ML estimates for known or invented materials (not simulated directly):

With ML-r²SCAN+rVV10 with HSE06 band edges, we obtain for a cubic TiN(100)/orthorhombic Ca3VN3(100) stack (remark: this method failed a lab check) a barrier height Φ_Bn of 0.85 eV.
With ML-r²SCAN+rVV10 with HSE06 band edges, we obtain for a tetragonal TaP(101)/TiO2(110) (P42/mnm) stack, lattice match 2 (remark: this method failed a lab check) a barrier height Φ_Bn of 0.39 eV.
With ML-r²SCAN+rVV10 with HSE06 band edges, we obtain for a hcp Er(0001)/chalcopyrite CuBS2(101) stack (remark: this method failed a lab check; 4f levels left out) a barrier height Φ_Bn of 1.16 eV.
With ML-r²SCAN+rVV10 with HSE06 band edges, we obtain for a tetragonal CuAu(101)/cubic AlP(110) stack (remark: this method failed a lab check) a barrier height Φ_Bn of 0.82 eV.
Calculations on Fm-3m VN(100) on I-42d CdGeAs2(100) with ML-r²SCAN+rVV10 with HSE06 band edges (remark: this method failed a lab check) yield a barrier height Φ_Bn of 0.15 eV.
Calculations on an orthorhombic PtGe2(110)/brownmillerite Ca2Al2O5(010) stack with ML-r²SCAN+rVV10 with HSE06 band edges (remark: this method failed a lab check) yield a barrier height Φ_Bn of 2.02 eV.
With ML-r²SCAN+rVV10 with HSE06 band edges, we obtain for P63/mmc Ti3AlC2(0001) on P63/mmc CaIn2P2(0001) (remark: this method failed a lab check) a barrier height Φ_Bn of 1.16 eV.
Calculations on a CdI2-type PdTe2(0001)/orthorhombic perovskite BaTiO3(100) stack with ML-r²SCAN+rVV10 with HSE06 band edges (remark: this method failed a lab check) yield a barrier height Φ_Bn of 1.15 eV.
With ML-r²SCAN+rVV10 with HSE06 band edges, we obtain for a cubic YH2(111)/tetragonal CdSnAs2(100) stack (remark: this method failed a lab check) a barrier height Φ_Bn of -0.35 eV.
Calculations on Cmcm SrSn(010) on P-3m1 HfSe2(0001) with ML-r²SCAN+rVV10 with HSE06 band edges (remark: this method failed a lab check) yield a barrier height Φ_Bn of 0.21 eV.
With ML-r²SCAN+rVV10 with HSE06 band edges, we obtain for a hexagonal WN(10-10)/orthorhombic Bi2SiO5(100) stack (remark: this method failed a lab check) a barrier height Φ_Bn of 0.79 eV.
Calculations on an orthorhombic Cr3C2(101)/cubic BP(100) stack with ML-r²SCAN+rVV10 with HSE06 band edges (remark: this method failed a lab check) yield a barrier height Φ_Bn of 1.12 eV.